Estimates from a network trained on simulations (not simulated directly):

| Crystal | Method | Remark | Ideal work of separation [J m-2] |
|---|---|---|---|
| bilayer YCl3 | ML-r2SCAN+rVV10 | this method failed a lab check | 0.149 |
| two-layer Pt₂TlSe₃ | ML-r2SCAN+rVV10 | this method failed a lab check | 0.478 |
| bilayer CrOCl | ML-r2SCAN+rVV10 | this method failed a lab check | 0.238 |
| two-layer TaMnTe₃ | ML-r2SCAN+rVV10 | this method failed a lab check | 0.327 |
| two-layer PdAsS | ML-r2SCAN+rVV10 | this method failed a lab check | 0.458 |
| two-layer MnSe₂ | ML-r2SCAN+rVV10 | this method failed a lab check | 0.316 |
| two-layer SrB₂Se₆ | ML-r2SCAN+rVV10 | this method failed a lab check | 0.353 |
| two-layer CdAlGaS₄ | ML-r2SCAN+rVV10 | this method failed a lab check | 0.278 |
| bilayer VGeTe3 | ML-r2SCAN+rVV10 | this method failed a lab check | 0.299 |
| two-layer Li₂Sn(OH)₆ | ML-r2SCAN+rVV10 | this method failed a lab check | 0.463 |
| two-layer NbS₃ | ML-r2SCAN+rVV10 | this method failed a lab check | 0.337 |
| bilayer MnPS4 | ML-r2SCAN+rVV10 | this method failed a lab check | 0.256 |
| two-layer SiP | ML-r2SCAN+rVV10 | this method failed a lab check | 0.255 |
| two-layer Mg₂Al₂Se₅ | ML-r2SCAN+rVV10 | this method failed a lab check | 0.239 |
| bilayer CrGeTe | ML-r2SCAN+rVV10 | this method failed a lab check | 0.385 |
| two-layer YOCl | ML-r2SCAN+rVV10 | this method failed a lab check | 0.266 |